Estimates for ideal, clean interfaces

Within ML-r²SCAN+rVV10, Pd3Sn(111) covered by SrTl(111) is found to have a work of separation of 2.23 J m⁻².
Within ML-r²SCAN+rVV10, P-3m1 NiTe2(0001) on R-3m PdCoO2(01-12) is found to have a work of separation of 0.96 J m⁻².
ZnO(11-20) covered by SrCN2(01-12) was studied in ML-r²SCAN+rVV10, where its work of separation equals 0.94 J m⁻².
SrCaSi(100) covered by Ca4Bi2O(001) was studied in ML-r²SCAN+rVV10, where its work of separation equals 0.86 J m⁻².
Pd3S(001) covered by Nb3Ge(110) was studied in ML-r²SCAN+rVV10, where its work of separation equals 4.94 J m⁻².
Within ML-r²SCAN+rVV10, P-6m2 WN(10-10) on I4/mmm WSi2(101) is found to have a work of separation of 1.94 J m⁻².
V2AlC(0001) covered by Na(111) was studied in ML-r²SCAN+rVV10, where its work of separation equals 1.48 J m⁻².
Within ML-r²SCAN+rVV10, Mo(110) covered by ZrH2(101) is found to have a work of separation of 3.52 J m⁻².